Estimated by a model fitted to DFT

crystal  theory  remark  result
orthorhombic Y$_{3}$Ge$_{5}$ (001)/hexagonal PtSb (10$\bar{1}$0) junction  ML-estimated r2SCAN+rVV10  -  separation work 1.5 J/m²
R3m GeTe(11-20) on P63mc BeO(10-10)  ML-estimated r2SCAN+rVV10  -  separation work 0.4 J/m²
cementite-type Cr$_{3}$C (010)/cubic LuMg (100) junction  ML-estimated r2SCAN+rVV10  -  separation work 3.9 J/m²
orthorhombic BiF$_{3}$ (100)/hexagonal CdSe (0001)A junction  ML-estimated r2SCAN+rVV10  -  separation work 0.6 J/m²
cubic PbS (100)/cubic PtP$_{2}$ (100) junction  ML-estimated r2SCAN+rVV10  -  separation work 1.3 J/m²
Rh(001) on W-ended W2B(001) (CuAl2 structure)  ML-estimated r2SCAN+rVV10  this method has passed no lab check, and failed one on pairs that react  ideal work of separation (W$_{sep}$) 6.7 J/m²
hexagonal BN (0001)/orthorhombic Ca$_{2}$Ge (100) junction  ML-estimated r2SCAN+rVV10  -  separation work 0.3 J/m²
tetragonal Zr$_{3}$Te (110)/hcp Os (10$\bar{1}$1) junction  ML-estimated r2SCAN+rVV10  -  separation work 5.4 J/m²
hexagonal SrAgP (10$\bar{1}$4)/cubic CsF (100) junction  ML-estimated r2SCAN+rVV10  -  separation work 0.6 J/m²
AlB2-type ThNi$_{2}$ (0001)/cubic PbS (100) junction  ML-estimated r2SCAN+rVV10  this method failed a lab check: work of separation  separation work 2.1 J/m²
orthorhombic CaAg (111)/hcp Os (0001) junction  ML-estimated r2SCAN+rVV10  -  separation work 2.9 J/m²
chalcopyrite AgGaTe$_{2}$ (101)/cubic Xe (111) junction  ML-estimated r2SCAN+rVV10  -  separation work 0.2 J/m²
CsCl-type LiTl (110)/tetragonal Y$_{2}$BiO$_{2}$ (001) junction  ML-estimated r2SCAN+rVV10  -  separation work 1.6 J/m²
rock-salt HoS (100)/mullite-type Bi$_{2}$Al$_{4}$O$_{9}$ (010) junction  ML-estimated r2SCAN+rVV10  this method failed a lab check: work of separation  separation work 0.8 J/m²
Pm-3m SrTl(110) on P6/mmm YB2(11-20)  ML-estimated r2SCAN+rVV10  -  separation work 2.1 J/m²
cubic HfC (100)/cubic LuRh$_{2}$ (100) junction  ML-estimated r2SCAN+rVV10  -  separation work 3.1 J/m²
antifluorite Rh$_{2}$P (100)/orthorhombic Pd$_{7}$Se$_{4}$ (010) junction  ML-estimated r2SCAN+rVV10  -  separation work 2.7 J/m²
Pm-3m RuAl(100) on P4/mbm Nb3B2(100)  ML-estimated r2SCAN+rVV10  -  separation work 5.7 J/m²
Pnma Cr3C(010) on Pm-3m ThRh3(110)  ML-estimated r2SCAN+rVV10  -  separation work 5.4 J/m²
I41md NbP(001) on Pnnm RuSb2(010)  ML-estimated r2SCAN+rVV10  this method failed a lab check: work of separation  separation work 2.7 J/m²
orthorhombic Ru$_{2}$Si (001)/cubic ScS (100) junction  ML-estimated r2SCAN+rVV10  -  separation work 2.2 J/m²
rhombohedral KDyS$_{2}$ (0001)/rhombohedral CdCN$_{2}$ (01$\bar{1}$2) junction  ML-estimated r2SCAN+rVV10  -  separation work 0.3 J/m²
rhombohedral Y$_{2}$C (0001)/cubic TmAu (111) junction  ML-estimated r2SCAN+rVV10  -  separation work 2.2 J/m²
Fm-3m LaS(100) on I-42m Cu2ZnSiTe4(001)  ML-estimated r2SCAN+rVV10  this method failed a lab check: work of separation  separation work 1.1 J/m²
fcc Ag (111)/tetragonal TaP (101) junction  ML-estimated r2SCAN+rVV10  -  separation work 2.1 J/m²
marcasite-type NiSb$_{2}$ (110)/orthorhombic BaTiO$_{3}$ (100) junction  ML-estimated r2SCAN+rVV10  this method failed a lab check: work of separation  separation work 0.9 J/m²
monoclinic As$_{2}$Se$_{3}$ (010)/tetragonal CdSnP$_{2}$ (110) junction  ML-estimated r2SCAN+rVV10  -  separation work 0.4 J/m²
trigonal NiTe$_{2}$ (0001)/orthorhombic YAlO$_{3}$ (110) junction  ML-estimated r2SCAN+rVV10  this method failed a lab check: work of separation  separation work 0.4 J/m²
antifluorite Rh$_{2}$P (111)/trigonal La$_{2}$O$_{3}$ (01$\bar{1}$1) junction  ML-estimated r2SCAN+rVV10  this method failed a lab check: work of separation  separation work 1.1 J/m²
cubic RuAl (110)/C15 PrMg$_{2}$ (110) junction  ML-estimated r2SCAN+rVV10  -  separation work 3.3 J/m²
Pm-3m LuMg(111) on Pm-3m TaIr3(111)  ML-estimated r2SCAN+rVV10  -  separation work 3.9 J/m²
cubic Co$_{2}$MnGa (110)/tetragonal MoO$_{2}$ (100) junction  ML-estimated r2SCAN+rVV10  -  separation work 1.9 J/m²